ML estimates:

hexagonal Al2LaO12P3 (P6_3/m, No. 176)
functional: ML-r2SCANh
electronic permittivity: 2.75

cubic ordered In0.875Ga0.125P (F-43m, No. 216)
functional: ML-r2SCAN and r2SCAN+rVV10
electronic permittivity: 9.7

orthorhombic MoO22Rb3Sb3SrW3 (Ima2, No. 46)
functional: ML-r2SCAN
electronic permittivity by r2SCAN: 4.06

triclinic In6O12Te (P-1, No. 2)
functional: ML-r2SCAN
electronic permittivity by r2SCAN: 4.33

monoclinic strontium aluminosilicate (P2_1/c, No. 14)
functional: ML-r2SCAN
electronic permittivity by r2SCAN: 2.46

tetragonal Hf3NbO28P8 (P4/mbm, No. 127)
functional: ML-r2SCAN
electronic permittivity by r2SCAN: 2.82

monoclinic BiC2Cd3F5N4 (Cm, No. 8)
functional: ML-r2SCAN
electronic permittivity by r2SCAN: 3.61

trigonal Cd6Ga6S5Se10 (P-3m1, No. 164)
functional: ML-r2SCAN+rVV10 and PBEsol+U
electronic permittivity: 7.32

orthorhombic Al4BaO8Sr (Imm2, No. 44)
functional: ML-r2SCAN
electronic permittivity: 2.89

CoAgO2 (P63/mmc)
functional: ML-r2SCAN
electronic permittivity: 9.4

orthorhombic CsMo3O17P2Ta (Imma, No. 74)
functional: ML-r2SCAN
electronic permittivity: 3.75

triclinic MnO3Ta (P-1, No. 2)
functional: ML-r2SCAN+U and HSE06
electronic permittivity: 5.27

triclinic lanthanum disilicate (P1, No. 1)
functional: ML-r2SCAN
electronic permittivity: 3.38

cubic O6Ra2UZr (Fm-3m, No. 225)
functional: ML-HSE06
electronic permittivity: 4.43

tetragonal Cs2F6MgZn (P4/mmm, No. 123)
functional: ML-r2SCAN
electronic permittivity by r2SCAN: 2.39

tetragonal GaH5K3 (P4/mbm, No. 127)
functional: ML-HSE06
electronic permittivity: 2.91

Li2CdZrO4 (Pmn21)
functional: ML-r2SCAN
electronic permittivity: 3.54

orthorhombic KLiO (Pnma, No. 62)
functional: ML-r2SCAN
electronic permittivity: 2.83

ScTi2BiO7 (Cm)
functional: ML-r2SCAN
electronic permittivity by r2SCAN: 5.61

Na2CrO4 (R-3)
functional: ML-r2SCAN+U and HSE06
electronic permittivity: 2.62

triclinic C9H3BrOS2 (P-1, No. 2)
functional: ML-r2SCAN+U
electronic permittivity: 3.97

orthorhombic O4SrTm2 (Pnma, No. 62)
functional: ML-r2SCAN
electronic permittivity: 3.86

hexagonal Mg3NiTe4 (P6_3/mmc, No. 194)
functional: ML-HSE06
electronic permittivity: 9.9

monoclinic BO12P2STa (Cc, No. 9)
functional: ML-r2SCAN
electronic permittivity: 2.81